A fitted model's guesses for possibly hypothetical materials

[ML-r2SCAN+rVV10] non-crystalline Lu42.9O42.9N14.3 (remark: a learned potential made the glass): Young's modulus = 119 GPa
[ML-r2SCAN+rVV10] columbite CaNb2O6 (010) on top of cubic Ir (111) (remark: this method failed a lab check): work of separation = 1.62 J/m²
[ML-r2SCAN with HSE06's shift] non-crystalline Si-La-P-O (cation ratio Si:La:P = 46:27:27) (remark: a learned potential made the glass; this method failed a lab check): estimated Tauc gap = 6.75 eV
[ML-r2SCAN meta-GGA] PbPd2Os9O24 in Immm, orthorhombic: formation energy = -1.05 eV per atom